Neural-network predictions for real and hypothetical materials (not first-principles results)

WCa3N4 (Pmn21) | ML-HSE06 | predicted Eg (direct): 3.98 eV